Machine-learning estimates, not calculations

crystal, functional, work of separation [J m⁻²]
P4̄m2 InGaP₂(100) [zincblende (110)] with a Pnma LaFeO₃(100) overlayer, surrogate r2SCAN+rVV10, 1.52